Q: What does ML-DD-RSH-CAM give for Sb-site C (C_Sb) in SrSb₂F₁₂ (P-1) (remark: further charges may be stable)?
A: The trap level Et − Ev (0/-1) is 5.87 eV.

Task: estimate the ML-HSE06 hybrid DFT result for antisite Nb on the Na sublattice (Nb_Na) in potassium sodium niobium oxide (KNa₄NbO₅) (P-1) (remark: further charges may be stable).
Answer: trap level Et − Ev (0/-1) 4.40 eV

Q: What does ML-HSE06 hybrid DFT give for B-site Si (Si_B) in KCa₄(BO₃)₃ (Ama2) (remark: further charges may be stable)?
A: The trap level Et − Ev (0/-1) is 4.45 eV.

Task: estimate the ML-r²SCAN with HSE06 band edges result for O-site N (N_O) in strontium hafnium oxide (SrHfO₃) (Pnma) (remark: further charges may be stable).
Answer: trap level Et − Ev (0/-1) 2.22 eV

Q: What does ML-DD-RSH-CAM give for Zn on Te's site in ZnTeO4 (P4/m) (remark: further charges may be stable)?
A: The trap level Et − Ev (0/-1) is 2.42 eV.

Q: What does ML-r²SCAN with HSE06 band edges give for an O monovacancy (V_O) in TlSb(PO₄)₂ (P-3) (remark: further charges may be stable)?
A: The trap level Et − Ev (0/-1) is 3.71 eV.

Q: What does ML-DD-RSH-CAM give for antisite Sn on the N sublattice (Sn_N) in magnesium tin nitride (MgSnN₂) (Pna2₁) (remark: further charges may be stable)?
A: The trap level Et − Ev (0/-1) is 2.57 eV.

Q: What does ML-HSE06 hybrid DFT give for antisite Si on the N sublattice (Si_N) in Sr₇SiN₆ (Pbcn) (remark: further charges may be stable)?
A: The trap level Et − Ev (0/-1) is 1.53 eV.